Estimates for ideal, clean interfaces

interface between Mo(110) and Sc-ended aluminium diboride-type ScB₂(0001); ML-predicted r²SCAN+rVV10 (remark: this method has passed no lab check, and failed one on pairs that react); work of separation 3.7 J/m²
K(110) deposited on InGaO₃(0001); ML-predicted r²SCAN+rVV10 (remark: this method failed a lab check: work of separation); work of separation 1.6 J/m²
GaF₃(101̄4) deposited on Ba₃MgNb₂O₉(112̄0); ML-predicted r²SCAN+rVV10; work of separation 1.9 J/m²
Ir(100) deposited on ZnO(112̄0); ML-predicted r²SCAN+rVV10 (remark: this method failed a lab check: work of separation); work of separation 2.1 J/m²
Ti₅Te₄(110) deposited on FeAl₃Si₂(100); ML-predicted r²SCAN+rVV10; work of separation 0.9 J/m²
ScGe(010) deposited on Ba₃As₂O₈(011̄2); ML-predicted r²SCAN+rVV10 (remark: this method failed a lab check: work of separation); work of separation 1 J/m²
Al(111) deposited on Mo₅Ge₃(110); ML-predicted r²SCAN+rVV10; work of separation 3.3 J/m²
La₃TaO₇(100) deposited on NaMgF₃(101); ML-predicted r²SCAN+rVV10; work of separation 0.8 J/m²